Estimates for ideal, clean interfaces

Within ML-r²SCAN+rVV10, Pm-3m TiIr3(100) on Pmmn RuB2(110) is found to have a work of separation of 5.25 J/m².

Within ML-r²SCAN+rVV10, the tetragonal Na₂HgO₂(001)/rhombohedral RbLaO₂(10-14) interface is found to have a work of separation of 0.48 J/m².